an ML model of a dielectric-dependent hybrid+SOC gives β-Al1.5In0.25Ga0.25O3/β-Al0.25In0.25Ga1.5O3 on β-Al1.25In0.5Ga0.25O3(010) (remark: this method failed a lab check) a conduction band offset (second layer relative to the first layer) of -0.9 eV.